ML estimates for known or invented materials (not simulated directly).

We ran ML-r²SCAN on a (111)-oriented surface of tetragonal La11InCoSb14Rh7 (space group P4/nmm) and found that its surface energy σ is 0.96 J m-2.